# Output of a DFT surrogate for possibly hypothetical materials (not simulated directly)

At the ML-r2SCAN+rVV10 level, the TiN(110)/1L-GaTe contact shows a unrelaxed work of separation of 1.1 J/m². At the ML-r2SCAN+rVV10 level, the Zr(0001)/1L-GaTe contact shows a unrelaxed work of separation of 2.2 J/m². According to ML-r2SCAN+rVV10, monolayer WS2 on TiN(100) has a unrelaxed work of separation of 0.7 J/m². According to ML-r2SCAN+rVV10, monolayer WSSe (S side down) on Au(100) has a unrelaxed work of separation of 0.7 J/m².